Values estimated by a neural network:

When the (110) cubic ZnIn₂Se₄ surface (#227) (from the bulk band edges) is calculated with ML-HSE, the ionization potential is 6.73 eV.

When the (1-10) surface of Ba16Cu8O23 (P-1) (from the bulk band edges) is calculated with ML-r²SCAN, the ionization potential is 2.62 eV.